{"compound": "Cd3SrSb2O9", "space_group": "P63/mmc", "system": "(10-10) surface", "method": "ML-r2SCAN meta-GGA", "IP [eV]": 5.82}
{"compound": "NaZn₃AlSe₅", "space_group": "P2₁2₁2₁", "method": "ML-HSE06 hybrid DFT", "static dielectric constant": 8.9}
{"compound": "La₃Pd₈Cu", "space_group": "P4/mmm", "system": "interstitial Pd diffusion, path: the easiest", "method": "ML-r²SCAN on a learned potential's paths", "barrier height for migration [eV]": 0.48}
{"compound": "Na₄TlCe₃Se₈", "space_group": "R3̄m", "method": "ML-r²SCAN+rVV10", "E_f [eV per atom]": -1.65}
{"compound": "gallium phosphide/AlAs₀.₂₅Sb₀.₇₅ heterojunction, coherently strained to (110)-oriented InAs", "method": "ML-HSE06 with spin–orbit coupling", "remark": "this method failed a lab check", "ΔEc (second layer relative to the first layer) [eV]": 1.11}
{"compound": "R3̄m KNdS₂(101̄4) on top of F4̄3m zinc selenide (110)", "method": "ML-r²SCAN+rVV10 with HSE06 band edges", "remark": "4f levels left out", "ΔEv (film relative to the substrate) [eV]": -0.58}
{"compound": "K₄Ce₃InS₈", "space_group": "R3̄m", "method": "ML-r2SCAN meta-GGA", "bulk resistivity at room temperature [μΩ·cm]": 89}
{"compound": "BiTa₇O₁₉", "space_group": "P6̄c2", "system": "Br-on-O substitution, Δμ at the growth limit of lowest defect ΔHf", "method": "ML-r²SCAN with HSE06 band edges", "remark": "further charges may be stable", "formation energy with the Fermi level at midgap [eV]": 0.93}
{"compound": "P2TeO6", "space_group": "P-31m", "method": "ML-r2SCAN meta-GGA", "ε∞": 4.23}
{"compound": "Sc₂S₃", "space_group": "Fddd", "system": "T = 300 K", "method": "ML-r²SCAN+rVV10", "kL (no isotope scattering) [W/(m·K)]": 5.9}
{"compound": "ZnS₀.₆₈₇₅Te₀.₃₁₂₅/silicon heterojunction, coherently strained to (001)-oriented GaAs", "method": "ML-HSE06 with spin–orbit coupling", "remark": "this method failed a lab check", "ΔEc (second layer relative to the first layer) [eV]": -0.68}
{"compound": "amorphous Se-Sb-Te (26 at.% Sb and 8 at.% Te, balance Se)", "method": "ML-r²SCAN+rVV10", "remark": "a learned potential made the glass", "gravimetric density [g/cm3]": 5.09}
{"compound": "rhodium(111)/1L tungsten disulfide contact", "method": "ML-r²SCAN+rVV10 with HSE06 band edges", "remark": "this method failed a lab check", "n-type barrier height [eV]": 0.94}
{"compound": "C7H3NaN2O6", "space_group": "P21/c", "system": "(010) surface, from the bulk band edges", "method": "ML-r²SCAN+rVV10", "IP [eV]": 6.49}
{"compound": "silver(111) deposited on barium tungstate (001)", "method": "ML-r²SCAN+rVV10 with HSE06 band edges", "n-type barrier height [eV]": 2.16}
{"compound": "Ti5Sn3 on β-Ga2O3(-201)", "method": "ML-r2SCAN meta-GGA", "interface energy E_int [J m-2]": -2.89}